Estimates for ideal, clean interfaces

When the Ni3B(010)/ZrN(100) interface is calculated with ML-r2SCAN+rVV10, the work per unit area to separate the interface into two free surfaces is 3.6 J/m2.
When the Ru5Si3(110)/InSb(110) interface is calculated with ML-r2SCAN+rVV10 (remark: this method failed a lab check: work of separation), the work per unit area to separate the interface into two free surfaces is 2.4 J/m2.
When the HfH2(112)/In(001) interface is calculated with ML-r2SCAN+rVV10, the work per unit area to separate the interface into two free surfaces is 1.5 J/m2.
We ran ML-r2SCAN+rVV10 on the Ti6O(10-10)/CuBSe2(103) interface (remark: this method failed a lab check: work of separation) and found that its work per unit area to separate the interface into two free surfaces is 3.3 J/m2.